Estimates, from a fitted model

# ML-estimated rigidity modulus [GPa]; ML-estimated volume per atom V₀ [Å³]; ML-estimated Debye temperature [K]; ML-estimated thermal conductivity k [W/(m K)]; ML-estimated formation enthalpy [eV per atom]
magnesium nickel fluoride MgNiF4 49.7 11.04 530 6.0 -3.02
zinc magnesium phosphide Zn0.9Mg0.1P2 (space group P41212) 37.0 20.2 405 6.2 -0.38
Sc2Ni3P2O11 73 10.65 606 5.2 -2.57
calcium indium gallium oxide CaIn2Ga2O7 46.8 13.04 413 5.3 -2.31
NaBe2F5 20.9 11.81 422 3.5 -3.46
CaP0.893Ge0.057 31.6 23.8 385 2.2 -1.22
Ba0.92Ni4Sb8.06Sn3.94 43.1 23.6 263 15 -0.31
zirconium silver carbide Zr2AgC 57 16.92 327 19 -0.63
Ca0.9988Tm0.0012CO3 (space group Pnma) 35.2 11.66 505 1.8 -2.54
Cu2Ga0.03Si0.97Se3 25.0 21.0 257 1.5 -0.38
MnNb6Mo12 83 16.32 373 39 -0.07
aluminum gallium indium nitride Al0.1Ga0.37In0.53N 78 13.30 480 16 -0.44
Mo5SiP2 118 14.14 462 16 -0.49
thallium hydride TlH 7.6 19.06 107 20 0.23
cesium lithium bromide Cs3LiBr4 8.0 37.0 144 0.53 -2.04
TmH1.67O0.33 58 11.12 397 24 -1.31
Cr2S1.2Te1.8O12 50 12.57 454 4.5 -1.61
NaEuGeO4 37.2 13.84 364 4.2 -2.60
cerium zinc magnesium silicide Ce2Zn0.75Mg0.25Si2 44.6 23.1 307 1.8 -0.71
LiB4 108 8.46 1082 30 -0.26
CdSiSb2 24.8 29.2 223 4.7 -0.03
Sm2Co3Se6 36.0 20.2 258 1.6 -1.12
SrC6ON8 (space group Imm2) 14.9 13.53 339 4.2 -0.11
intermetallic CrCoAu 69 13.73 313 19 0.03